Estimates, from a fitted model

# ML-estimated band gap [eV]
In1.8Ga0.2HgSe4 (I-4, #82), 1.44
MoO0.05S1.95, 1.90
Sn0.87Mn0.13O2, 3.41
CsCuGeSe3, 1.48
KLuO2, 5.97
ZnAl2TeS3, 3.42
HgMgMn4Te16Tl4, 0.53
GdHS2, 3.05
Ga4TlLi3Se8, 2.41
In0.68Ga0.32As, 0.60
K2Co3V1.6P0.4O10H2, 2.13
YLiTe2, 1.91
Sn3Gd4S12, 1.52
InMn3S4Cl, 2.34
Zn2SiSe4 (I-42m, #121), 2.92
Sr1.9Ca0.1FeMoO6, 0.53
P21 Rb2GeDy4O9, 4.84
Co0.9Ni0.1TiO3, 2.25
CsPb0.24Sn0.76I3, 1.29
PMnO3 (Cmcm, #63), 5.46
YSeAlO2 (Cmc21, #36), 3.57
AgAl0.59Ga0.41Te2, 1.75
Ag2Li4C4SO4, 3.14
AlK3H6, 4.07
BaTa2O6, 3.65
FeSe0.5S0.5, 0.93
Bi1.6Sb0.4Te1.85Se1.15 (R-3m, #166), 0.23
Sb0.9Bi0.1OI, 2.01
Sr3Sb2O6, 3.31
GdLuO3, 5.77
La1.99Tb0.01O2S, 4.50
Ba2B4Ag2O9, 3.26